Neural-network predictions for real and hypothetical materials.

ML-DFT-r2SCAN run on BaSr2In2Sb4As2 [Cmcm] finished: rms Fermi velocity = 6.23 ×10⁵ m/s
ML-DFT-r2SCAN run on Ag7IrF12 [P-1] finished: rms Fermi velocity = 0.88 ×10⁵ m/s
ML-r²SCAN+U run on Cu3Mn2RhO9 [I4/mmm] finished: rms Fermi velocity = 1.85 ×10⁵ m/s
ML-DFT-r2SCAN run on LaTaRu [P4/nmm] finished: rms Fermi velocity = 4.20 ×10⁵ m/s
ML-DFT-r2SCAN run on Cu8Ag2Ge [C2/m] finished: rms Fermi velocity = 8.9 ×10⁵ m/s
ML-r²SCAN+rVV10 run on Y8Ge3Te4P [R-3m] finished: rms Fermi velocity = 6.51 ×10⁵ m/s
ML-DFT-r2SCAN run on SrPdZn2Ga [Imm2] finished: rms Fermi velocity = 7.07 ×10⁵ m/s
ML-DFT-r2SCAN run on Ba8Cu35Ag5As16 [P2/m] finished: rms Fermi velocity = 4.50 ×10⁵ m/s
ML-DFT-r2SCAN run on Fe2Sn9Ir9Rh4 [Imm2] finished: rms Fermi velocity = 3.42 ×10⁵ m/s
ML-DFT-r2SCAN run on Zr6Sc3Ga14Co6Ge7 [P-4] finished: rms Fermi velocity = 2.84 ×10⁵ m/s
ML-DFT-r2SCAN run on FeIn4ZnGa2 [P4/mmm] finished: rms Fermi velocity = 6.98 ×10⁵ m/s
ML-DFT-r2SCAN run on Rh6Mg5Al [Immm] finished: rms Fermi velocity = 7.15 ×10⁵ m/s